ML-HSE06+SOC gives the In<sub>0.25</sub>Al<sub>0.1875</sub>Ga<sub>0.5625</sub>As<sub>0.1875</sub>P<sub>0.8125</sub>/In<sub>0.375</sub>Ga<sub>0.625</sub>As<sub>0.75</sub>Sb<sub>0.25</sub> heterojunction grown on GaAs(001) (remark: this method failed a lab check) a band offset CBM(In<sub>0.375</sub>Ga<sub>0.625</sub>As<sub>0.75</sub>Sb<sub>0.25</sub>) − CBM(In<sub>0.25</sub>Al<sub>0.1875</sub>Ga<sub>0.5625</sub>As<sub>0.1875</sub>P<sub>0.8125</sub>) of -0.53 eV.

ML-PBEsol predicts that the BeHf<sub>2</sub>B<sub>3</sub> (21-31) surface (P6/mmm, #191) has a γ<sub>surf</sub> of 3.36 J/m².

ML-r2SCAN gives Ti<sub>3</sub>HfO<sub>8</sub> (P1, #1) an optical permittivity ε<sub>opt</sub> of 6.05.

ML-r2SCAN with HSE06 band edges predicts that O on F's site in KAsF6 (R-3m) (remark: further charges may be stable) has a (0/-) acceptor level above the valence band of 4.83 eV.

ML-r2SCAN predicts that ZnIrY<sub>2</sub>C (P4/mmm, #123) has a G-modulus of 60 GPa.

ML-r2SCAN+U predicts that BiCo<sub>2</sub>MnCa<sub>2</sub>O<sub>9</sub> (Fm-3m, #225) has a free-carrier plasma frequency of 1.47 eV.

ML-r2SCAN predicts that RbLi2Ni2O4 (C2/m) has a formation energy per atom of -1.47 eV/atom.

ML-r2SCAN with HSE06 band edges gives Co on Sn's site in SrSnO3 (P63/mmc) (remark: further charges may be stable) a (0/-) acceptor level above the valence band of 1.96 eV.

ML-r2SCAN+U and HSE06 gives GdZrO3 (No. 62) a static relative permittivity of 26.3.

ML-r2SCAN+rVV10 predicts that Ge (110) (Fd-3m)/Co (0001) (P6<sub>3</sub>/mmc) (remark: this method failed a lab check) has a work of interfacial separation of 2.97 J/m².

ML-r2SCAN gives Sn and Zr on each other's sites in ZrSn3Ir2S2 (P3m1) (charge: 0) a ΔE for site exchange of a nearby atom pair of 1.70 eV.

ML-HSE06 gives the point defect Pd<sub>Cu</sub> in cuprous aluminum chloride (CuAlCl<sub>4</sub>) (P-42c, #112) (remark: further charges may be stable) a (0/-) acceptor level above the valence band of 3.03 eV.

ML-r2SCAN+rVV10 with HSE06 band edges predicts that Pb(001) on ZnO(11−20) (wurtzite structure) has an n-type SBH of -0.06 eV.

ML-r2SCAN gives HfSi2 on 6H-SiC(000-1) an interfacial energy per unit area (γ<sub>int</sub>) of 1.72 J/m².

ML-HSE06 predicts that 95.8GeO<sub>2</sub>–4.2Al<sub>2</sub>O<sub>3</sub> glass (mol%) (remark: a learned potential made the glass) has a predicted energy gap including band tails of 4.81 eV.

ML-r2SCAN+rVV10 predicts that C<sub>7</sub>H<sub>10</sub>N<sub>6</sub>O<sub>8</sub> (C2/c, #15) has a hole eff. mass of 8.3 mₑ.

ML-r2SCAN+rVV10 predicts that a TiS<sub>2</sub> contact to WSe<sub>2</sub> monolayer has a work of adhesion W<sub>adh</sub> for rigid separation of 0.31 J/m².

ML-r2SCAN with HSE06's shift predicts that TiO<sub>0.918</sub>N<sub>0.721</sub> glass (remark: a learned potential made the glass; this method failed a lab check) has a predicted E<sub>g</sub> (Tauc) of 2.92 eV.

ML-r2SCAN+rVV10 with HSE06 band edges gives the ZrSi<sub>2</sub> (001) (Cmcm)/Ca<sub>4</sub>As<sub>2</sub>O (001) (I4/mmm) interface (remark: this method failed a lab check) an n-type SBH of 0.87 eV.

ML-r2SCAN with HSE06 band edges predicts that In on Cd's site in Cu2CdSiSeS3 (Cm) (remark: further charges may be stable) has a (+/0) donor level above the valence band of 1.63 eV.

ML-r2SCAN+rVV10 with HSE06 band edges predicts that the NbN (10-10) (P-6m2)/NaCl (100) (Fm-3m) interface, coincidence cell 2 (remark: this method failed a lab check) has an n-type SBH of 4.60 eV.

ML-r2SCAN predicts that the Ca<sub>2</sub>ZnAlO<sub>7</sub>N (111) surface (P2<sub>1</sub>, #4) has a γ<sub>surf</sub> of 0.75 J/m².

ML-r2SCAN+rVV10 gives HoRh (110) (Pm-3m)/Sr<sub>4</sub>P<sub>2</sub>O (001) (I4/mmm), coincidence cell 2 (remark: this method failed a lab check) a work of interfacial separation of 1.14 J/m².

ML-r2SCAN gives the point defect V<sub>O</sub><sup>×</sup> in NbAg<sub>3</sub>O<sub>4</sub> (C2/c, #15) (O-rich) an E<sub>f</sub> of 3.00 eV.

ML-r2SCAN+rVV10 gives amorphous Lu50Bi39Ti11 oxide (remark: a learned potential made the glass) a formation energy per atom (E<sub>form</sub>) of -2.78 eV/atom.

an ML model of a dielectric-dependent hybrid+SOC gives the KTa<sub>0.75</sub>Sb<sub>0.25</sub>O<sub>3</sub>/LaGaO<sub>3</sub> heterojunction grown on SrTiO<sub>3</sub>(001) (remark: this method failed a lab check) a band offset VBM(KTa<sub>0.75</sub>Sb<sub>0.25</sub>O<sub>3</sub>) − VBM(LaGaO<sub>3</sub>) of -0.37 eV.

ML-r2SCAN+rVV10 predicts that 57.1ZnO–24.3Bi<sub>2</sub>O<sub>3</sub>–18.6In<sub>2</sub>O<sub>3</sub> glass (mol%) (remark: a learned potential made the glass) has a mass density (ρ) of 7.24 g/cm³.

ML-r2SCAN+rVV10 gives the (10-12) surface of BaMg2Sb2 (P-3m1) (from the bulk band edges) an ionisation energy of 4.07 eV.

ML-r2SCAN+rVV10 with HSE06 band edges gives the RuO<sub>2</sub> (100) (P4<sub>2</sub>/mnm)/MoSb<sub>2</sub> (0001) (P6<sub>3</sub>/mmc) interface (remark: this method failed a lab check) an n-type SBH of 0.43 eV.

ML-DD-r2SCANH with spin-orbit coupling gives CdPbSe<sub>2</sub> (P3m1, #156) a predicted band gap of 1.39 eV.

ML-r2SCAN and r2SCAN+rVV10 predicts that HfBa<sub>4</sub>As<sub>4</sub> (P4<sub>2</sub>/nmc, #137) has a static relative permittivity of 16.8.

ML-HSE06+SOC predicts that the Al<sub>0.5</sub>Ga<sub>0.5</sub>P<sub>0.6875</sub>Sb<sub>0.3125</sub>/AlAs heterojunction grown on GaAs(110) (remark: this method failed a lab check) has a band offset VBM(Al<sub>0.5</sub>Ga<sub>0.5</sub>P<sub>0.6875</sub>Sb<sub>0.3125</sub>) − VBM(AlAs) of 0.55 eV.